# A fitted model's guesses for real and hypothetical materials (not calculations)

ML-r2SCAN+rVV10 run on platinum(111) coating on V-terminated vanadium diboride (0001) (aluminium diboride type) (remark: this method failed a lab check) finished: interfacial work of separation = 5.94 J/m^2
ML-r2SCAN+rVV10 run on tin(100) coating on lanthanum indate (100) (orthorhombic perovskite type) (remark: this method failed a lab check) finished: interfacial work of separation = 0.98 J/m^2
ML-r2SCAN+rVV10 run on palladium(111) coating on tantalum hemicarbide (011̄2) (anti-CdI2 type) (remark: this method failed a lab check) finished: interfacial work of separation = 4.51 J/m^2
ML-r2SCAN+rVV10 run on scandium(0001) coating on sodium tantalate (001) (orthorhombic perovskite type) (remark: this method failed a lab check) finished: interfacial work of separation = 2.64 J/m^2